To the reader: each result here is what a machine-learned model estimates the named functional would give, not a calculation or measurement. Some random noise has been added.

The table lists the surrogate HSE06 interstitial detachment energy (cost of moving the added interstitial far from the cluster, all species neutral) for the complex formed when a single lithium interstitial joins a cluster of two Al substituted next to a vacancy in diamond cubic silicon as about 1.3 eV.
Note on indium on the Si sublattice placed at the Zr$_{3}$Ga$_{2}$-on-Si(001) interface (remark: an idealized interface): segregation energy (dopant energy at the best interface site minus that inside the semiconductor) with surrogate r²SCAN is -1.2 eV.
We report the surrogate r2SCAN+rVV10 work of separation (relaxed, with the impurity staying on whichever surface gives the lower energy) for the Cr(110)-on-Ta$_{2}$C(0001) interface carrying 1.1e15 titanium atoms per square centimetre (remark: this method has passed no lab check, and failed one on pairs that react) as 4.6 J/m².
According to surrogate HSE06, the stepwise interstitial binding energy for a vacancy with four Se on neighbouring lattice sites in diamond cubic Si (Fd-3m) with an interstitial cobalt atom attached (remark: all defects neutral) equals 0.8 eV.
What does surrogate r2SCAN+rVV10 give for the relaxed interfacial work of separation of a film of Zn(0001) on Ti-terminated Ti$_{2}$AlC(0001) with 12.4 atoms/nm² of sulfur at the interface (remark: this method has passed no lab check, and failed one on pairs that react)? 0.8 J/m².
The surrogate r²SCAN value of the dopant segregation energy for an interstitial nitrogen atom at the junction of TiN (rock salt) and Ge(110) (remark: an idealized interface) is -3.6 eV.
If surrogate HSE06 is used for H on C's site next to Sb on C's site in C (Fd-3m), the resulting binding energy (positive if they attract) (between neutral defects) is 9.66 eV.
The trapping energy (energy released when the neutral cluster binds one more neutral interstitial) that surrogate HSE06 assigns to a single oxygen interstitial attached to a dopant-vacancy complex of composition ZnV in diamond cubic Si (Fd-3m) is 2.4 eV.
Applied to the Mo(110)/Mo-terminated SrMoO$_{3}$(001) interface after the addition of carbon at a coverage of 1.00 ML (remark: not checked against measurements), surrogate r²SCAN gives the work of separation as 1.44 J/m².
When Mo_i-Nb_i in C-type yttrium oxide is treated with surrogate HSE06, the binding energy (positive if they attract) (between neutral defects) is 0.87 eV.
The surrogate HSE06 value of the E_bind (neutral defects, > 0 is attractive) for Zn in an interstitial position adjacent to Sr substituting for Si in zinc-blende SiGe (chemically ordered alloy) is about 2.6 eV.
Checked the surrogate r²SCAN dopant segregation energy (best interface site relative to the semiconductor interior, negative if the interface is preferred) for the zinc interstitial at the Si(110) face beneath a layer of NiB (remark: an idealized interface) and got -2.3 eV.
The surrogate HSE06 binding energy (positive if they attract) (between neutral defects) for a pair made of a boron atom occupying a zinc lattice site and the niobium interstitial in zinc-blende ZnS is 2.8 eV.
Surrogate HSE06 binding energy (positive if they attract) (between neutral defects) for a vacancy of Sb next to N on Sb's site in zinc-blende GaSb (F-43m): about 0.7 eV.
In the case of As replacing O neighboring interstitial Sc in theta-aluminum oxide, the pair binding energy (neutral pair from neutral constituents, positive = bound) from surrogate HSE06 is 4.3 eV.
In surrogate r²SCAN, the dopant segregation energy associated with magnesium on a host lattice site at the plane of contact between Mo$_{3}$Si (A15) and Si(110) (remark: an idealized interface) is about -2.8 eV.
